- BiGeS (P4/nmm, No. 129): ML-r²SCAN shear modulus 15.2 GPa
- amorphous Mg0.9Sc0.1O1.05/Si3Ge: ML-r²SCAN with hybrid band edges (remark: a learned potential made the glass; this method failed a lab check) electron barrier 1.72 eV